Approximate values from a learned model for real and hypothetical materials:

crystal; theory; ideal work of separation (unrelaxed) [J m-2]
1L-MoSi₂N₄/Ag(111) interface; ML-r2SCAN+rVV10; 0.45